Estimates, from a fitted model

# ML-estimated energy gap [eV]; ML-estimated bulk modulus [GPa]; ML-estimated mean atomic volume [Å³/atom]; ML-estimated Debye temperature [kelvin]
Pm-3m Ag3SBr0.39I0.61: 1.00, 44.6, 23.0, 141
InP0.51As0.49: 0.88, 63, 26.5, 267
Pnma Pb0.1Sb0.9SeI: 1.53, 20.4, 31.9, 135
Na2TeBr6: 2.29, 15.5, 32.0, 141
R-3m NaIrSe2: 1.05, 63, 20.4, 239
Zn0.2Mg0.8Lu2O4: 5.54, 152, 12.68, 418
KTaSe2O7: 4.52, 29.4, 15.62, 277
Cs6PSe5Br: 2.53, 14.6, 40.6, 115
Ge0.35Te0.2Eu0.8Se0.65: 1.37, 42.2, 29.0, 204
CsSnSe3: 1.84, 13.2, 34.7, 127
Sn3MgNb2O9: 2.56, 54, 14.73, 338
Ce0.16Y0.84H3: 2.20, 73, 9.79, 496
BaCuSO: 1.51, 58, 19.94, 264
SnBeSb2: 0.52, 55, 27.3, 275
Y15AlO24: 5.99, 151, 14.51, 504
Cc Ag4Ge3B6O17: 3.51, 92, 11.05, 401